Estimates, from a fitted model

# ML-estimated Poisson coefficient; ML-estimated average volume per atom [Å³]; ML-estimated rigidity modulus [GPa]; ML-estimated bulk modulus B [GPa]; ML-estimated thermal expansion coefficient [10⁻⁶/K]
Ti2Nb8C9Se: 0.23, 11.82, 150, 241, 8.0
Ti3Si0.6Ge0.4C2: 0.20, 12.08, 140, 173, 9.3
CaH4SeO6: 0.33, 10.94, 17, 40.0, 20.6
AsH3S2N10 (P21/c): 0.29, 13.05, 7.7, 12.5, 28.7
Ti3Si0.4Ge0.6C2: 0.20, 12.15, 130, 174, 9.2
Ca3Zr3MnN3: 0.24, 17.83, 61, 104, 10.5
Cl4Cu: 0.30, 24.6, 6.6, 12.4, 29.8
SrRuF6: 0.30, 13.12, 24, 49.6, 17.3
Si2P2O: 0.21, 18.23, 33, 45.9, 6.0
BIn2NbO7: 0.32, 11.43, 66, 156, 6.7
Na8Mg6Si5H6O23: 0.27, 11.10, 36, 65, 13.7
Zn4Hg3TeC9N18: 0.34, 15.95, 15, 36.7, 12.3
CsTe2Br9: 0.27, 36.1, 5.9, 10.8, 36.2
Mn5Si6: 0.25, 11.97, 110, 164, 11.4
Li2Se0.97S0.03 (P212121): 0.20, 18.00, 26, 33.8, 26.7
Lu2Au: 0.32, 24.0, 32, 85, 12.5
TaN0.294Br0.686: 0.27, 19.66, 35, 63, 12.6
Ir2C6SO6: 0.30, 17.28, 11, 18.5, 15.0